1. hexagonal Sr12Pd5In (space group P6_3/mmc): ML-DFT-r2SCAN estimated E_gap 0.00 eV
2. monoclinic LaSc2Sn9As9 (space group Cm): ML-r2SCAN+rVV10 estimated E_gap 0.00 eV
3. TcH8As4O16 (space group P-1): ML-r2SCAN+U estimated E_gap 2.32 eV
4. triclinic ScHf7N10 (space group P1): ML-DFT-r2SCAN estimated E_gap 0.00 eV